Rough figures, taken from calculations and perturbed at random

At the approximate HSE06 level, the Sn-O pair (Sn_Hf–O_i) in baddeleyite-type HfO2 (remark: the host may rearrange around Sn_Hf–O_i(-4)) shows a (4-/2-) level relative to the valence band maximum of 4.25 eV.

At the approximate HSE06 level, the C-Sn pair (C_Ga–Sn_Ga) in GaN shows a (0/2+) level relative to the valence band maximum of 2.17 eV.

At the approximate HSE06 level, the Ga-Ti pair (Ga_Al–Ti_Al) in alpha-Al2O3 in R-3c shows an E_bind for (Ga_Al-Ti_Al)^× from Ga_Al^× + Ti_Al^× (> 0 is attractive) of -0.15 eV.

According to approximate r2SCAN, Hf migration by the interstitial mechanism in ZnSe in F-43m (zinc-blende, charge +4) (remark: In r2SCAN a form with the displaced host atom further from the guest, or the host further rearranged, lies up to 0.1 eV below the lowest compact form) has a 3D migration barrier of 0.66 eV.

At the approximate HSE06 level, the O-O pair (O_i–O_i) in 4H-SiC in P63mc shows an E_bind for (O_i-O_i)^× from O_i^× + O_i^× (> 0 is attractive) of 1.66 eV.

At the approximate HSE06 level, the Al-Be pair (Al_Ga–Be_Ga) in monoclinic Ga2O3 shows an E_bind for neutral defects (> 0 is attractive) of 0.31 eV.

According to approximate HSE06, diffusion of the Ge_La-Va_La complex in hexagonal La2O3 (q = -2) (remark: The lowest form's or the saddle's largest moves, in the smaller cell and then in HSE06, add up to over 0.8 Å, so HSE06's value is less sure) has a migration barrier in the (0 0 1) plane of 1.46 eV.

At the approximate HSE06 level, Si on Hf's site next to Ta on Hf's site in HfZrO4 in Pc (an ordered alloy) shows an E_bind for E_F at midgap (> 0 is attractive) of 0.79 eV.

At the approximate HSE06 level, a vacant W site (Va_W) in tungstenite (WS2) in P63/mmc shows a (2-/1-) level's depth below the conduction band minimum of 0.81 eV.

At the approximate HSE06 level, the Si-W pair (Si_In–W_In) in bixbyite In2O3 shows an E_bind for (Si_In-W_In)^•••• from Si_In^• + W_In^••• (> 0 is attractive) of -0.48 eV.

At the approximate HSE06 level, the C-C pair (C_i–C_i) in cubic diamond (C) shows an E_bind for (C_i-C_i)′ from C_i′ + C_i^× (> 0 is attractive) of 6.2 eV.